Calculated results with some random noise added

With approximate HSE06, we obtain for C occupying one O site and a single Mg atom replacing Hf on neighbouring sites in HfZrO4 in Pc (an ordered alloy) an energy lowering upon pairing, C_O(-2) + Mg_Hf(-2) → C_O–Mg_Hf(-4) of -1.15 eV. Calculations on a complex of one Zr atom in place of a host Hf atom and a single O vacancy at nearest-neighbour separation in monoclinic HfO2 with approximate HSE06 yield a pair binding energy (Zr_Hf(-1) + v_O(-1) → Zr_Hf–v_O(-2)) of 0.21 eV. With approximate HSE06, we obtain for the nearest-neighbour pair of the Ga vacancy and F at an interstitial site in wurtzite GaN (remark: v_Ga–F_i(0) can rearrange into a lower defect; v_Ga–F_i can rearrange into a lower defect) an energy of the 0/-1 transition above the valence band top of 1.38 eV.